ML estimates for possibly hypothetical materials (not simulated directly):

FeYF5 (space group C2/c) / ML-r2SCAN+U (remark: without LO-TO splitting) / highest Γ-point phonon frequency: 548 cm-1
Al2MnMo3C2(10-10) surface (space group P3m1) / ML-r²SCAN / surface energy: 1.96 J/m²
Sr2SbP2 (space group P4/mbm) / ML-r2SCAN+rVV10 / predicted Eg: 0.00 eV
Sb2Se3(100)/CdCN2(01-12) stack / ML-r2SCAN+rVV10 with HSE06 band edges / Ev(Sb2Se3) - Ev(CdCN2): 0.04 eV
ScCu3O6 (space group Cm) / ML-HSE / optical permittivity ε_opt: 8.5
CsVPS5 (space group P-1), at 300 K / ML-r2SCAN+rVV10 / lattice thermal conductivity without isotope scattering: 1.03 W/mK
Cd2SeTe(110)/PtSn2 interface / ML-r2SCAN with HSE06 band edges (remark: this method failed a lab check) / electron Schottky barrier: 0.06 eV
MnCs2As2(010) surface (space group Ibam) / ML-r2SCAN+rVV10 / E_vac − EF: 1.61 eV